Crystal  Symmetry  System  Theory  Formation energy E_f [eV]
MgPd7Te2  I4/mmm  neutral Te vacancy, Te-rich  ML-r2SCAN  2.49
monoclinic Sr₂₀Ta₇SbO₄₀  C2  neutral vacancy on the O sublattice, O-rich regime  ML-r2SCAN  3.56
Zn2NiIrO5  C2/m  neutral O vacancy, O-rich  ML-r2SCAN+U  3.25
tetragonal BaAgTeF  P4/nmm  neutral vacancy on the Ag sublattice, Ag-rich regime  ML-r2SCAN  0.61
monoclinic Cs₂Ti₁₀CuN₅O₁₀  C2/m  neutral vacancy on the Cs sublattice, Cs-rich regime  ML-r2SCAN  1.49
orthorhombic Sc₁₄FeAg₂Pd₁₁  Imm2  neutral vacancy on the Pd sublattice, Pd-rich regime  ML-r2SCAN  1.82
rhombohedral Sc₂Se₂S  R3̄m  neutral vacancy on the Se sublattice, Se-rich regime  ML-r2SCAN+rVV10  3.62
rhombohedral Mg₄Ag₆Hg₅Ge₅S₂₀  R3m  neutral vacancy on the S sublattice, S-rich regime  ML-r2SCAN+rVV10  1.14
cubic InAl  P2₁3  neutral vacancy on the In sublattice, In-rich regime  ML-r2SCAN  0.35
cubic Sr₆GaO₈  Fm3̄m  neutral vacancy on the O sublattice, O-rich regime  ML-r2SCAN  0.06
orthorhombic ThB₂C  Cmmm  neutral vacancy on the C sublattice, C-rich regime  ML-r2SCAN  2.17
Pd9Al6Si10  R-3m  neutral Pd vacancy, Pd-rich  ML-r2SCAN  1.51
orthorhombic La₄PdTe₃  Cmmm  neutral vacancy on the Pd sublattice, Pd-rich regime  ML-r2SCAN  2.01
monoclinic La₃Al₂Si₄  C2/m  neutral vacancy on the La sublattice, La-rich regime  ML-r2SCAN  3.46
CdZn3S4  P-43m  neutral Zn vacancy, Zn-rich  ML-r2SCAN  4.57
cubic Ni₃In₇  Im3̄m  neutral vacancy on the Ni sublattice, Ni-rich regime  ML-r2SCAN  0.82